Sc2LiGe3As in R3m
functional: ML-DFT-HSE06
enthalpy of formation: -0.7 eV atom⁻¹

CoF2·2H2O in C2/m
functional: ML-r2SCAN+U+rVV10
enthalpy of formation: -1.5 eV atom⁻¹

Na4LiBr5 in R-3m
functional: ML-r2SCAN+rVV10
enthalpy of formation: -1.8 eV atom⁻¹

YAu2Zn6 in #123
functional: ML-DFT-r2SCAN
enthalpy of formation: -0.3 eV atom⁻¹

HfOs2 in #141
functional: ML-r2SCAN+rVV10
enthalpy of formation: -0.3 eV atom⁻¹

Mn2MgGeTe4 in P-1
functional: ML-HSE06+D3
enthalpy of formation: -0.5 eV atom⁻¹

Y3Hf3BAs3W4 in I41md
functional: ML-DFT-r2SCAN
enthalpy of formation: -0.7 eV atom⁻¹

Ga2GeS5 in #7
functional: ML-r2SCAN+rVV10
enthalpy of formation: -0.7 eV atom⁻¹

BaGaPt2 in #8
functional: ML-DFT-r2SCAN
enthalpy of formation: -0.9 eV atom⁻¹

MnNi2ZnN in P4/mmm
functional: ML-r2SCANh
enthalpy of formation: -0.3 eV atom⁻¹

LiBaYTe3 in #63
functional: ML-DFT-r2SCAN
enthalpy of formation: -1.7 eV atom⁻¹

Sc3Mn3Ge3B2Pb6 in #194
functional: ML-DFT-r2SCAN
enthalpy of formation: -0.2 eV atom⁻¹